# Output of a DFT surrogate for possibly hypothetical materials (not first-principles results)

Within ML-HSE06 + SOC, the junction between InAs$_{0.25}$P$_{0.75}$ and In$_{0.125}$Al$_{0.6875}$Ga$_{0.1875}$Sb, pseudomorphic on InAs(001) (remark: this method failed a lab check) is found to have a conduction band step from InAs$_{0.25}$P$_{0.75}$ to In$_{0.125}$Al$_{0.6875}$Ga$_{0.1875}$Sb of 1.02 eV.
GaAs/In0.625Ga0.375P on GaP(001) was studied in ML-HSE06 + SOC (remark: this method failed a lab check), where its conduction band step from GaAs to In$_{0.625}$Ga$_{0.375}$P equals -0.15 eV.
Within ML-HSE06 + SOC, the junction between In$_{0.625}$Ga$_{0.375}$As and Hg$_{0.5}$Cd$_{0.5}$S$_{0.8125}$Te$_{0.1875}$, pseudomorphic on In$_{0.375}$Ga$_{0.625}$As(001) (remark: this method failed a lab check) is found to have a conduction band step from In$_{0.625}$Ga$_{0.375}$As to Hg$_{0.5}$Cd$_{0.5}$S$_{0.8125}$Te$_{0.1875}$ of -0.34 eV.
Within ML-HSE06 + SOC, the junction between Cd$_{0.3125}$Mg$_{0.6875}$Te and Cd$_{0.4375}$Mg$_{0.5625}$Te, pseudomorphic on CdTe(001) (remark: this method failed a lab check) is found to have a conduction band step from Cd$_{0.3125}$Mg$_{0.6875}$Te to Cd$_{0.4375}$Mg$_{0.5625}$Te of -0.11 eV.
the junction between ZnS$_{0.4375}$Te$_{0.5625}$ and Si$_{0.125}$Ge$_{0.875}$, pseudomorphic on In$_{0.375}$Al$_{0.625}$As(001) was studied in ML-HSE06 + SOC (remark: this method failed a lab check), where its conduction band step from ZnS$_{0.4375}$Te$_{0.5625}$ to Si$_{0.125}$Ge$_{0.875}$ equals -0.56 eV.
Within ML-HSE06 + SOC, the junction between Cd$_{0.9375}$Mg$_{0.0625}$S and In$_{0.4375}$Al$_{0.3125}$Ga$_{0.25}$As, pseudomorphic on InP(001) (remark: this method failed a lab check) is found to have a conduction band step from Cd$_{0.9375}$Mg$_{0.0625}$S to In$_{0.4375}$Al$_{0.3125}$Ga$_{0.25}$As of 0.23 eV.
the junction between Al$_{0.75}$Ga$_{0.25}$As and In$_{0.875}$Ga$_{0.125}$P, pseudomorphic on In$_{0.375}$Al$_{0.625}$As(001) was studied in ML-HSE06 + SOC (remark: this method failed a lab check), where its conduction band step from Al$_{0.75}$Ga$_{0.25}$As to In$_{0.875}$Ga$_{0.125}$P equals -0.40 eV.
Al0.3125Ga0.6875Sb/In0.125Ga0.875As0.3125Sb0.6875 on GaSb(001) was studied in ML-HSE06 + SOC (remark: this method failed a lab check), where its conduction band step from Al$_{0.3125}$Ga$_{0.6875}$Sb to In$_{0.125}$Ga$_{0.875}$As$_{0.3125}$Sb$_{0.6875}$ equals -0.64 eV.
Within ML-HSE06 + SOC, the junction between GaAs$_{0.9375}$Sb$_{0.0625}$ and AlP, pseudomorphic on In$_{0.125}$Al$_{0.875}$As(001) (remark: this method failed a lab check) is found to have a conduction band step from GaAs$_{0.9375}$Sb$_{0.0625}$ to AlP of -0.21 eV.
Within ML-HSE06 + SOC, the junction between In$_{0.875}$Ga$_{0.125}$As$_{0.125}$P$_{0.875}$ and Al$_{0.5625}$Ga$_{0.4375}$As$_{0.5}$Sb$_{0.5}$, pseudomorphic on InAs(110) (remark: this method failed a lab check) is found to have a conduction band step from In$_{0.875}$Ga$_{0.125}$As$_{0.125}$P$_{0.875}$ to Al$_{0.5625}$Ga$_{0.4375}$As$_{0.5}$Sb$_{0.5}$ of 0.70 eV.
the junction between Si$_{0.75}$Ge$_{0.25}$ and MgS$_{0.5}$Se$_{0.5}$, pseudomorphic on Si$_{0.25}$Ge$_{0.75}$(001) was studied in ML-HSE06 + SOC (remark: this method failed a lab check), where its conduction band step from Si$_{0.75}$Ge$_{0.25}$ to MgS$_{0.5}$Se$_{0.5}$ equals 0.67 eV.
the junction between GaSb and Hg$_{0.1875}$Mg$_{0.8125}$Se$_{0.6875}$Te$_{0.3125}$, pseudomorphic on GaSb(001) was studied in ML-HSE06 + SOC (remark: this method failed a lab check), where its conduction band step from GaSb to Hg$_{0.1875}$Mg$_{0.8125}$Se$_{0.6875}$Te$_{0.3125}$ equals -0.05 eV.
Within ML-HSE06 + SOC, the junction between Al$_{0.25}$Ga$_{0.75}$As$_{0.0625}$P$_{0.625}$Sb$_{0.3125}$ and In$_{0.0625}$Al$_{0.1875}$Ga$_{0.75}$As$_{0.375}$P$_{0.625}$, pseudomorphic on GaAs(001) (remark: this method failed a lab check) is found to have a conduction band step from Al$_{0.25}$Ga$_{0.75}$As$_{0.0625}$P$_{0.625}$Sb$_{0.3125}$ to In$_{0.0625}$Al$_{0.1875}$Ga$_{0.75}$As$_{0.375}$P$_{0.625}$ of -0.06 eV.
the junction between AlN and In$_{0.0625}$Ga$_{0.9375}$N, pseudomorphic on GaN(10$\bar{1}$0) was studied in ML-HSE06 + SOC (remark: this method failed a lab check), where its conduction band step from AlN to In$_{0.0625}$Ga$_{0.9375}$N equals -1.33 eV.
Hg0.1875Cd0.125Mg0.6875S/Al0.5625Ga0.4375As on Ge(001) was studied in ML-HSE06 + SOC (remark: this method failed a lab check), where its conduction band step from Hg$_{0.1875}$Cd$_{0.125}$Mg$_{0.6875}$S to Al$_{0.5625}$Ga$_{0.4375}$As equals 0.66 eV.
Within ML-HSE06 + SOC, the junction between Cd$_{0.125}$Mg$_{0.875}$O and In$_{0.1875}$Al$_{0.125}$Ga$_{0.6875}$N, pseudomorphic on GaN(10$\bar{1}$0) (remark: this method failed a lab check) is found to have a conduction band step from Cd$_{0.125}$Mg$_{0.875}$O to In$_{0.1875}$Al$_{0.125}$Ga$_{0.6875}$N of -0.67 eV.
the junction between In$_{0.0625}$Al$_{0.875}$Ga$_{0.0625}$N and In$_{0.125}$Ga$_{0.875}$N, pseudomorphic on ZnO(0001) was studied in ML-HSE06 + SOC (remark: this method failed a lab check), where its conduction band step from In$_{0.0625}$Al$_{0.875}$Ga$_{0.0625}$N to In$_{0.125}$Ga$_{0.875}$N equals -1.19 eV.
Within ML-HSE06 + SOC, In0.875Ga0.125As/Cd0.9375Mg0.0625Te on CdTe(001) (remark: this method failed a lab check) is found to have a conduction band step from In$_{0.875}$Ga$_{0.125}$As to Cd$_{0.9375}$Mg$_{0.0625}$Te of 1.21 eV.
Within ML-HSE06 + SOC, the junction between Ge and Si$_{0.875}$Ge$_{0.125}$, pseudomorphic on Si(110) (remark: this method failed a lab check) is found to have a conduction band step from Ge to Si$_{0.875}$Ge$_{0.125}$ of -0.11 eV.
the junction between In$_{0.625}$Al$_{0.1875}$Ga$_{0.1875}$As and In$_{0.4375}$Al$_{0.5625}$As$_{0.625}$P$_{0.375}$, pseudomorphic on InAs(001) was studied in ML-HSE06 + SOC (remark: this method failed a lab check), where its conduction band step from In$_{0.625}$Al$_{0.1875}$Ga$_{0.1875}$As to In$_{0.4375}$Al$_{0.5625}$As$_{0.625}$P$_{0.375}$ equals 0.61 eV.
the junction between Zn$_{0.6875}$Mg$_{0.3125}$Se and In$_{0.8125}$Al$_{0.1875}$As$_{0.6875}$Sb$_{0.3125}$, pseudomorphic on GaAs(001) was studied in ML-HSE06 + SOC (remark: this method failed a lab check), where its conduction band step from Zn$_{0.6875}$Mg$_{0.3125}$Se to In$_{0.8125}$Al$_{0.1875}$As$_{0.6875}$Sb$_{0.3125}$ equals -0.46 eV.
In0.25Ga0.75As0.75Sb0.25/Al0.75Ga0.25As on InP(001) was studied in ML-HSE06 + SOC (remark: this method failed a lab check), where its conduction band step from In$_{0.25}$Ga$_{0.75}$As$_{0.75}$Sb$_{0.25}$ to Al$_{0.75}$Ga$_{0.25}$As equals 0.53 eV.
Within ML-HSE06 + SOC, the junction between In$_{0.8125}$Ga$_{0.1875}$As$_{0.6875}$P$_{0.3125}$ and In$_{0.75}$Al$_{0.25}$As, pseudomorphic on In$_{0.125}$Al$_{0.875}$As(001) (remark: this method failed a lab check) is found to have a conduction band step from In$_{0.8125}$Ga$_{0.1875}$As$_{0.6875}$P$_{0.3125}$ to In$_{0.75}$Al$_{0.25}$As of 0.18 eV.
the junction between In$_{0.9375}$Ga$_{0.0625}$P and GaAs$_{0.875}$Sb$_{0.125}$, pseudomorphic on InP(001) was studied in ML-HSE06 + SOC (remark: this method failed a lab check), where its conduction band step from In$_{0.9375}$Ga$_{0.0625}$P to GaAs$_{0.875}$Sb$_{0.125}$ equals -0.12 eV.